Values estimated by a neural network (not first-principles results)

a-(TeO2)0.767(Al2O3)0.163(TiO2)0.07 / ML-DFT-r2SCAN (remark: a learned potential made the glass) / zero-frequency dielectric constant: 15.5
a-(TiO2)0.615(Al2O3)0.183(HfO2)0.201 / ML-DFT-r2SCAN (remark: a learned potential made the glass) / zero-frequency dielectric constant: 20.0
amorphous Ta53Y47 oxide / ML-DFT-r2SCAN (remark: a learned potential made the glass) / zero-frequency dielectric constant: 19.3
a-(SnO2)0.587(ZnO)0.326(In2O3)0.087 / ML-DFT-r2SCAN (remark: a learned potential made the glass) / zero-frequency dielectric constant: 14.9